Estimates only: a machine-learned model predicted what each named method would give, and no value below is a calculation or measurement. Some random noise has been added.

The binding energy of the complex (neutral pair from neutral constituents, positive = bound) that ML-hybrid DFT (HSE06) assigns to the Pt_i–C_i center in α-Ge is 1.15 eV.
In the case of interstitial Sc complexed with a C-for-Zn substitution in cubic ZnTe, the pair binding energy (neutral pair from neutral constituents, energy cost of separating the pair) from ML-hybrid DFT (HSE06) is 2.2 eV.
Method: ML-hybrid DFT (HSE06); property: pairing energy (> 0 is attractive) for neutral pair from neutral constituents; structure: Cl on O's site next to Re on Al's site in theta-Al2O3 (C2/m); value: 0.77 eV.
Going by ML-hybrid DFT (HSE06), the binding energy of the complex (isolated defects minus complex) for neutral defects for Zn on Si's site next to interstitial C in zinc-blende SiGe (F-43m, an ordered alloy) should be about 1.38 eV.
The short answer is that the ML-hybrid DFT (HSE06) pair binding strength (energy by which the neutral pair lies below its separate neutral constituents) for phosphorus at a site normally held by S paired with a single S vacancy at nearest-neighbour distance in 1L MoS2 is 1.8 eV.
What does ML-hybrid DFT (HSE06) give for the association energy for neutral pair from neutral constituents (> 0 is attractive) of a vacancy of O next to As on O's site in anatase TiO2 (I41/amd)? about 2.08 eV.
The ML-DFT (r2SCAN) relaxed adhesion energy (work per area to split the interface, minimized over which surface keeps the impurity) for Cr(110) on wurtzite-type ZnO(10-10) with 13.9 atoms/nm² of nitrogen between them (remark: not checked against measurements) is 0.7 J/m2.
The E_bind (> 0 is attractive) for neutral defects obtained with ML-hybrid DFT (HSE06) for iron on a lattice site paired with a sulfur interstitial defect in Si is about 1.8 eV.
As for the CuAu(101)-on-ζ-Fe2N-type V2C(110) interface carrying a sheet density of 1.2e15 sulfur atoms per cm² (remark: not checked against measurements), the relaxed separation work with ML-DFT (r2SCAN) comes out at 0.8 J/m2.
